Rough figures, taken from calculations and perturbed at random

Calculations on the Sr_Zr substitutional defect and the O vacancy on neighbouring sites in monoclinic ZrO2 with approximate HSE06 yield a reaction energy gain for Sr_Zr(-2) + v_O(0) → Sr_Zr–v_O(-2) of 0.23 eV.

With approximate HSE06, we obtain for boron substituting for silicon paired with a missing oxygen atom in hafnon (HfSiO4) a reaction energy gain for B_Si(-1) + v_O(0) → B_Si–v_O(-1) of -0.72 eV.